formula & functional & remark & energy of formation [eV atom⁻¹] \\
\hline
amorphous Ge55Mo30Al15 oxide & ML-r2SCAN+rVV10 & a learned potential made the glass & -2.10 \\